Estimates, from a fitted model

compound | ML-estimated linear thermal expansion coefficient [10⁻⁶/K]
Na0.94Ti0.4Ni0.6O2, 11.8
KMn2I5, 27.0
Ba4ErAl3O10, 9.5
Sm3Te2O4, 12.5
LaTeO3F, 15.0
ZrTiGe3Bi4O16, 6.3
MgZrF6, -1.1